- ZrC (100)/1L HfS2 junction: ML-r²SCAN+rVV10 with HSE06 band edges (remark: this method failed a lab check) electron injection barrier 0.22 eV
- Be3SeS2 (space group Immm, #71), Al atom occupying a Be lattice site (Al_{Be}): ML-HSE (remark: further charges may be stable) trap level Et − Ev (+/0) 2.75 eV
- amorphous antimony-phosphorus-selenium (38 at.% Sb, 6 at.% P and 56 at.% Se): ML-r²SCAN+rVV10 (remark: a learned potential made the glass) Young's modulus 19.4 GPa
- Sr6NbGe3Se8 (space group P222, #16): ML-r²SCAN+rVV10 formation energy from the elements -1.63 eV atom⁻¹
- amorphous Al20.3Mg14.1Si7O58.6: ML-r²SCAN (remark: a learned potential made the glass) estimated band gap including tail states 3.98 eV
- Sr4Cu2O7 (space group P21/c), F on O's site: ML-r²SCAN with HSE06 band edges (remark: further charges may be stable) trap level Et − Ev (+/0) 1.22 eV
- Ti2CuN (space group P6_3/mmc, #194): ML-r²SCAN formation energy from the elements -1.00 eV atom⁻¹
- largely disordered PbPd electrode on HfO2: ML-r²SCAN (remark: a learned potential made the glass) unrelaxed Wad 0.35 J m-2
- amorphous Si31.7La4.7O49.6N14: an ML model of a learned potential mass density ρm 3.03 g/cm3
- dibarium silicide (space group Pnma, #62), Al atom occupying a Si lattice site (Al_{Si}): ML-DD-RSH-CAM (remark: further charges may be stable) trap level Et − Ev (0/−) 0.32 eV
- amorphous silicon-antimony-tellurium-selenium (6 at.% Si, 26 at.% Sb, 12 at.% Te and 56 at.% Se): ML-HSE (remark: a learned potential made the glass) estimated bandgap energy with band tails omitted 1.73 eV
- Zr3Ti2Se10O30 (space group Pa-3, #205): ML-r²SCAN clamped-ion permittivity ε∞ computed with the r2SCAN functional 3.89
- Ni3Sb2Se2 (space group Cm, #8): ML-r²SCAN plasma energy ħω_p (r2SCAN) 3.76 eV
- amorphous germanium-antimony-selenium (23 at.% Ge, 32 at.% Sb and 45 at.% Se): ML-r²SCAN+rVV10 (remark: a learned potential made the glass) formation energy per atom -0.09 eV atom⁻¹
- GaAl2VO6 (space group Pnma, #62): ML-r²SCAN+U G 104 GPa
- HfScN (space group P3m1, #156), (01-11)-oriented surface: ML-r²SCAN γ_surf 1.57 J m-2
- KNaPtO2 (space group P2_1/m, #11): ML-G0W0 with spin-orbit coupling estimated electronic band gap 3.63 eV
- PbS (110) (Fm-3m)/BAsO4 (100) (I-4) interface: ML-r²SCAN+rVV10 with HSE06 band edges Ev(PbS) - Ev(BAsO4) 6.14 eV
- Mg2Sn4B9N9Se8 (space group P3m1): ML-r²SCAN+rVV10 G 42.2 GPa
- Si (111) with an ErSb overlayer: ML-r²SCAN interfacial energy 0.72 J m-2
- Sn dissolved in Mo at 600 K: ML-r²SCAN intergranular segregation free energy -0.92 eV
- Bi2O2(CN2) (space group P-3m1, #164): ML-r²SCAN (remark: without LO-TO splitting) highest Γ-point phonon frequency 2169 cm⁻¹
- amorphous La48Si45Ca7 oxide: ML-r²SCAN with HSE06's shift (remark: a learned potential made the glass; this method failed a lab check) estimated E_Tauc 6.15 eV
- Ga2AsP (001) with a NbSi2 overlayer: ML-r²SCAN with HSE06 band edges (remark: this method failed a lab check) electron injection barrier 1.05 eV